Surrogate-model predictions

crystal  space group  system  functional  remark  result
monoclinic HfO2  -  complex of one Ni atom in place of a host Hf atom and an interstitial Fe atom at nearest-neighbour separation  ML-HSE06  shallow levels aren't counted  +1/0 thermodynamic level (from VBM) 2.39 eV
diamond cubic Si  Fd-3m  F atom at an interstitial site next to interstitial Na  ML-HSE06  -  pair binding energy at total charge +2 -0.15 eV